Approximate values: calculated results with some random noise added.

For a system consisting of the Sr–N complex (SrZr–NO) in monoclinic zirconia (P2₁/c, monoclinic), the approximate HSE06 E(3−/−) - E_VBM is 2.9 eV.
Approximate r2SCAN energy barrier for three-dimensional migration for diffusion of interstitial B in α-quartz silica (charge state -1) (remark: The r2SCAN search in the smaller supercell gave a path whose top lies 0.4 eV above this path's highest saddle in that same cell): 2.5 eV.
The value we adopt for the approximate PBE0 binding energy (> 0 is attractive) for (Ca_Zr–Si_Zr)′′ from Ca_Zr′′ + Si_Zr× of the Si–Ca complex (SiZr–CaZr) in baddeleyite (zirconia) is about 1.08 eV.
For a substitutional Al impurity (Ga or In site) at the In₀.₂₅Ga₀.₇₅As/GaAs(001) interface (incorporated dose: 0.78x10^14 at/cm2), we find the approximate r2SCAN interfacial segregation energy relative to bulk In₀.₂₅Ga₀.₇₅As to be about -0.05 eV.
The E(7+/8+) - E_VBM obtained with approximate HSE06 for the Cu–C complex (Cuᵢ–C_O) in sapphire (alumina) (remark: C_O–Cu_i(+8) may not be converged; C_O–Cu_i(+7) may not be converged; the host may rearrange around C_O–Cu_i(+7); a level of C_O–Cu_i may be missing) is 0.43 eV.
Based on approximate r2SCAN+rVV10 with HSE06 band edges, the band offset CBM(Mg(OH)₂) − CBM(InSe) for a vertical Mg(OH)₂/InSe heterostructure of monolayers is estimated at about 2.81 eV.
Approximate r2SCAN+rVV10 with HSE06 band edges predicts the p-type barrier height for Fm3̄m CaF₂(110) covered by P6₃/mmc Nb₄AlC₃(0001) (remark: this method failed a lab check: a barrier's change between two metals on one substrate) to be about 6.6 eV.
Within the approximate HSE06 approximation, the metastable E_CBM - E(−/0) for Na on Mg's site next to interstitial H in MgO (Fm-3m) takes the value 0.5 eV.
For monolayer MoS₂ in contact with Ag(110) (remark: this method failed a lab check: a barrier's change between two contacts, against spectra), we find the approximate r2SCAN+rVV10 with HSE06 band edges p-type barrier height to be about 1.94 eV.
The approximate r2SCAN+rVV10 with HSE06 band edges band offset CBM(Ba₂PdF₆) − CBM(SnTe) for the Cmce Ba₂PdF₆(100)/Fm3̄m SnTe(100) heterojunction is 0.40 eV.
Based on approximate HSE06, the interfacial segregation energy relative to bulk Al₀.₂₅Ga₀.₇₅N for P in place of N at the interface of Al0.25Ga0.75N on GaN(0001) (2.85×10¹⁴ per cm²) is estimated at about -0.37 eV.
If approximate r2SCAN+rVV10 is used for TiO2-terminated SrTiO₃(001) covered by Ta(110) (remark: this method failed a lab check: a work of adhesion's change between two substrates), the resulting interface separation energy is about 2.41 J/m².
Q: What is the approximate r2SCAN E(2+/3+) - E_VBM for the Si–Si complex (SiSc–SiSc) in C-type scandium oxide? A: 0.29 eV.
We report the approximate r2SCAN+rVV10 with HSE06 band edges p-type barrier height for Pn3̄m SiC₂N₄(100) covered by Im3̄m Cr(100) (remark: this method failed a lab check: a barrier's change between two metals on one substrate) as about 2.9 eV.
